Calculated results with some random noise added

crystal  symmetry  case  theory  remark  result
wurtzite GaN  -  substitutional Li on the Ga site paired with Mn on the Ga sublattice at nearest-neighbour distance  approximate HSE06  -  complex binding energy for total charge +1 1.67 eV
HfO2  Pca21  nearest-neighbor pair of Ta substituting for Hf and Si substituting for Hf  approximate HSE06  the host may rearrange around Si_Hf–Ta_Hf(+3)  complex binding energy, Si_Hf(+1) + Ta_Hf(+1) + h⁺ → Si_Hf–Ta_Hf(+3) 0 eV
Hf0.5Zr0.5O2 in hafnia's polar orthorhombic form, with Hf and Zr in alternate (001) planes  -  N on O's site next to Y on Zr's site  approximate HSE06  the host may rearrange around N_O–Y_Zr(+4); N_O–Y_Zr(+4) may not be converged  location of ε(+4/+3) above the valence band edge 0.99 eV
rutile TiO2  -  F_O-Mg_Ti complex  approximate HSE06  sensitive to the host's soft mode  binding energy, neutral complex from neutral partners 3.09 eV